Machine-learning estimates, not calculations

CuBS2 (101) covered by HoRh (110) was studied in ML-r2SCAN+rVV10 (remark: this method failed a lab check: work of separation), where its work of separation equals 2.23 J/m². Within ML-r2SCAN+rVV10, MgB9N (0001) covered by ZrRh3 (111) (remark: this method failed a lab check: work of separation) is found to have a work of separation of 5.42 J/m². Within ML-r2SCAN+rVV10, YCuS2 (100) covered by Co2MnAl (100) (remark: this method failed a lab check: work of separation) is found to have a work of separation of 1.63 J/m². HoMg (100) covered by YP (100) was studied in ML-r2SCAN+rVV10, where its work of separation equals 1.63 J/m².